These calculated values have been blurred a little, so none is exact

Compound  Symmetry  Case  Theory  Result
baddeleyite-type HfO<sub>2</sub>  -  (Si<sub>Hf</sub> + Ta<sub>Hf</sub>) complex  approximate hybrid DFT (HSE06)  (1+/0) CTL above the VBM 4.89 eV
4H-SiC  P6<sub>3</sub>mc, No. 186  (B<sub>C</sub> + O<sub>C</sub>) complex  approximate hybrid DFT (HSE06)  E<sub>b</sub> for neutral pair from neutral constituents (energy released on pairing) 2.66 eV